Rough figures, taken from calculations and perturbed at random.

In this work, the grain boundary segregation energy per defect for a Σ = 3 (112) boundary in molybdenum with one S_Mo at the site of large free volume and another at the site of small free volume at the approximate LDA (VASP, on a learned potential's structure, mesh ang: 32) level is -1.1 eV.
Result for Cd(0001) on Ta-ended Ta2B(001) (CuAl2 structure), approximate r2SCAN+rVV10 level, separation work: 3.1 J m-2.
We consider the interface of In<sub>0.875</sub>Ga<sub>0.125</sub>As<sub>0.5</sub>Sb<sub>0.5</sub> with Ga<sub>0.9375</sub>In<sub>0.0625</sub>Sb, pseudomorphic on Al<sub>0.9375</sub>Ga<sub>0.0625</sub>Sb(001), for which the approximate HSE06+SOC ΔE<sub>c</sub> (In<sub>0.0625</sub>Ga<sub>0.9375</sub>Sb relative to In<sub>0.875</sub>Ga<sub>0.125</sub>As<sub>0.5</sub>Sb<sub>0.5</sub>) is 0.3 eV.
The donor level (+1/0) above E<sub>v</sub> for the N<sub>O</sub>–S<sub>O</sub> complex in quartz (silicon dioxide) (P3<sub>2</sub>21, #154), according to approximate HSE06, is 3.54 eV.
The energy change on moving the impurity from the interior of GaAs to the interior of In<sub>0.25</sub>Ga<sub>0.75</sub>As for Sc replacing Ga or In at the interface of In<sub>0.25</sub>Ga<sub>0.75</sub>As grown on GaAs(001) (sheet concentration of 1.56×10¹⁴ atoms/cm²), according to approximate HSE06, is about -0.4 eV.
